Machine-learning estimates, not calculations

ferroelectric orthorhombic HfO2, lutetium replacing a hafnium atom next to molybdenum at a hafnium site
functional: ML-estimated HSE06
binding energy with the Fermi level at mid-gap: 0.27 eV

α-Al2O3 in R-3c, Ti on Al's site next to interstitial Na
functional: ML-predicted HSE06
remark: shallow levels aren't counted
ε(0/-2) referenced to the valence band edge: 7.86 eV

monoclinic Ga2O3, S on O's site next to interstitial O
functional: ML-estimated HSE06
remark: shallow levels aren't counted
transition level above valence band (+2/0): 2.34 eV

bixbyite In2O3, 1NN complex of one Ca atom in place of a host In atom with Ag occupying one In site
functional: ML-estimated HSE06
pair binding energy (Ag_In(0) + Ca_In(0) → Ag_In–Ca_In(0)): 0.88 eV